Q: What does ML-r2SCAN+rVV10 give for ScAl3(100) grown on CdP2(100) (remark: this method failed a lab check)?
A: The work per unit area to separate the interface into two free surfaces is 1.2 J m⁻².

Task: estimate the ML-DFT-r2SCAN result for Rb2TbGaSi4O12 (C2/c).
Answer: bulk modulus B_0 78 GPa

Task: estimate the ML-DFT-r2SCAN result for the (110) surface of PrPdGa3 (I-4m2).
Answer: E_vac − E_F 3.9 eV

Task: estimate the ML-r2SCAN+rVV10 result for Ca(111) deposited on Sn-ended 211 MAX-structured Zr2SnC(0001) (remark: this method failed a lab check).
Answer: reversible work per unit area to separate the interface into two free surfaces 2.1 J m⁻²

Q: What does ML-DFT-r2SCAN give for the (012) surface of Mg(NO3)2 (Pca21)?
A: The ionization potential (IP) is 7.9 eV.

Task: estimate the ML-DFT-r2SCAN result for Ni2PdCu (I4/mmm).
Answer: electrical resistivity at 300 K 3.8 micro-ohm cm

Task: estimate the ML-DFT-r2SCAN result for the (001) surface of FeVO4 (P-1).
Answer: ionization potential (IP) 7.3 eV

Q: What does ML-DFT-r2SCAN give for Hf3ZnAl3 (P-3m1)?
A: The intraband plasma frequency is 3.1 eV.

Task: estimate the ML-r2SCAN+rVV10 result for AgInSe2(101) grown on NaBr(100) (remark: this method failed a lab check).
Answer: work per unit area to separate the interface into two free surfaces 0.2 J m⁻²

Task: estimate the ML-DFT-r2SCAN result for the interface between crystalline Ti3HfN4 and a-Al2O3 (remark: a learned potential made the glass).
Answer: rigid work of separation 1.4 J m⁻²

Task: estimate the ML-DFT-r2SCAN result for YTi2PN (P4/mmm).
Answer: intraband plasma frequency 3.3 eV

Task: estimate the ML-DFT-HSE06 result for Ga on Cd's site in MgCdGe2As4 (I-4) (remark: further charges may be stable).
Answer: (+/0) CTL above the VBM 1.1 eV

Q: What does ML-DFT-HSE06 give for CsScP2Se6 (P212121)?
A: The electronic contribution to the dielectric constant is 5.1.

Q: What does ML-r2SCAN+rVV10 with HSE06 band edges give for the BiCuS2(001)/InS(010) heterointerface?
A: The valence band lineup (BiCuS2 measured from InS) is 0.3 eV.

Task: estimate the ML-DFT-r2SCAN result for MnZnV2O7 (P21/c).
Answer: hole effective mass m_p* 11 m₀

Task: estimate the ML-r2SCAN+rVV10 with HSE06 band edges result for MgB4(100) with a NbIr3(111) overlayer (remark: this method failed a lab check).
Answer: barrier height Φ_Bn 1.0 eV

Q: What does ML-DFT-r2SCAN give for the (100) face of AlGeSbO6 (P42nm)?
A: The surface formation energy is 1.5 J m⁻².

Task: estimate the ML-DFT-r2SCAN result for the interface between Hf3Rh and a-Al2O3 (remark: a learned potential made the glass).
Answer: rigid work of separation 3.6 J m⁻²

Q: What does ML-r2SCAN with HSE06 band edges give for substitutional Be on the B site in Ba6SrZr(BO3)6 (R-3) (optimal growth conditions for forming the defect) (remark: further charges may be stable)?
A: The defect formation energy with E_F halfway between the VBM and CBM is 0.4 eV.

Task: estimate the ML-r2SCAN+rVV10 result for AlF3(01-12) grown on Bi2Te2S(0001) (remark: this method failed a lab check).
Answer: work per unit area to separate the interface into two free surfaces 0.2 J m⁻²

Task: estimate the ML-r2SCAN+U result for Fe16SnSi15O48 (P1).
Answer: bulk modulus B_0 88 GPa

Q: What does ML-r2SCAN+rVV10 give for HgCdAsBr (Pmc21)?
A: The conduction-band effective mass is 0.18 m₀.

Q: What does ML-r2SCAN+rVV10 with HSE06 band edges give for the La2Hf2O7(110)/BAs(110) heterointerface?
A: The valence band lineup (La2Hf2O7 measured from BAs) is -2.8 eV.

Q: What does ML-DFT-PBEsol give for La2Zr2Bi3Au8 (C2/m)?
A: The bulk modulus B_0 is 100 GPa.